Task: estimate the ML-r2SCAN result for Hf2Al2In3AgPd10 (space group R-3m).
Answer: highest plasma frequency 4.87 eV

Task: estimate the ML-r2SCAN result for HoIrSbO6 (space group P312, no. 149).
Answer: distance to the next conduction band of its spin 2.15 eV

Task: estimate the ML-r2SCAN+rVV10 result for the (101) facet of KNa2PO4 (space group I-42m, no. 121).
Answer: predicted gap at face 3.93 eV

Q: What does ML-r2SCAN give for HfRh6Ge (space group P4/mmm, no. 123)?
A: The elastic constant (C44) is 139.2 GPa.